Crystal, Space group, Theory, Shear modulus G [GPa]
ErNiP, "P6_3/mmc, no. 194", ML-r2SCAN, 72
ZnIn5Ga, I-4, ML-r2SCAN, 10
AlZnNi4O8, "C2/m, no. 12", ML-r²SCAN+U, 81
Nb4Ir5In, P4/mmm, ML-r2SCAN, 105
Bi3Te2Se, "P-3m1, no. 164", ML-r²SCAN+D4, 18
ordered Cs0.4Li0.6I, "C2/m, no. 12", ML-r²SCAN+rVV10, 7
Ca6Rh2Pt, "Immm, no. 71", ML-r2SCAN, 19
ZnCa2F7, Cm, ML-r2SCAN, 27